Rough figures, taken from calculations and perturbed at random.

For the orthorhombic BaTiO3 (100)/cubic LiCl (100) heterojunction, the approximate r2SCAN+rVV10 with HSE06 band edges CBO (BaTiO3 − LiCl) is about -4.8 eV.
Estimated energy on the substitutional site in the first atomic layer of Si relative to the main interface site for Ge in place of Si at the interface of GaP on Si(001) (1.69×10¹⁴ per cm²) (approximate r²SCAN): 0.14 eV.
Note that the approximate r2SCAN+rVV10 with HSE06 band edges CBO (PbTiO3 − GeTe) for the tetragonal PbTiO3 (210)/cubic GeTe (100) heterojunction is -0.1 eV.
For Cd_Al, Cd_Ga or Cd_In at the In0.5Al0.5As/In0.5Ga0.5As(001) interface (1.44×10¹⁴ per cm²), the relative energy when substituting for Al in the first In0.5Al0.5As atomic layer (main interface site = 0) expected from approximate r²SCAN is 0.0 eV.
Approximate r2SCAN+rVV10 with HSE06 band edges | monolayer SnO stacked on monolayer GaS (remark: this method failed a lab check: barrier for holes) | VBO (GaS − SnO) | -0.50 eV
For As in place of Ge or Si at the interface of Si0.5Ge0.5 on Si(001) (1.69×10¹⁴ per cm²) (remark: the alloy is an ordered stand-in), the relative energy when substituting for Si in the bulk-like region of Si (main interface site = 0) at the approximate r²SCAN level of theory is 0.0 eV.
The approximate r2SCAN (Ansatz, on VASP's structure) value of the electron Schottky barrier shift Δφ_Bn for the Se-on-Ge defect in atomic layer 5 (site 3, next to 1 Ge and 3 Si atoms) of the Si0.5Ge0.5/amorphous Ti0.33(Si,Ge)0.67 junction, sample 4 is about -0.33 eV.
This section concerns 1L-arsenene supported on Rh (100) (remark: the sheet didn't stay whole), whose work per unit area to rigidly separate the interface in approximate r2SCAN+rVV10 is 2.12 J/m^2.
Here the energy to transfer the dopant from the InP interior to the interface for substitutional O on the As or P site at the In0.5Ga0.5As/InP(001) heterointerface (1.43×10¹⁴ per cm²) is given by approximate HSE as about 0.04 eV.
Approximate HSE06 (VASP, unrelaxed, k points: 2) | B-doped a-Ti0.50Si0.50/Si contact sample 7 (dopant on Si site 3, layer 1, coordination: 4 Ti + 2 Si) | segregation energy relative to the bulk | about -0.78 eV
System: the P-F pair (P(Si)–F(O)) in Si2N2O (Cmc21, #36); functional: approximate r²SCAN; lowest energy found relative to the nearest-neighbour configuration for defects 4.0 Å apart in charge state +2: about -0.5 eV.
Based on approximate HSE, the E_bind (positive means attraction) for neutral pair from neutral constituents for the O-In pair (O(i)–In(Ge)) in diamond-cubic Ge (Fd-3m, #227) is estimated at about 0.10 eV.
Modelling the Bi-on-As substitutional defect at the interface of Al0.25Ga0.75As on (001)-oriented GaAs (1.56×10¹⁴ per cm²) with approximate r²SCAN, one finds that the energy to transfer the dopant from the GaAs interior to the interface is 0.00 eV.
Approximate r²SCAN | O on C's site next to Sc on Si's site in 4H-SiC (P63mc) | E_bind (positive means attraction) for O(C) (q = 0) + Sc(Si) (q = -1) → (O(C)-Sc(Si)) (q = -1) | 1.67 eV
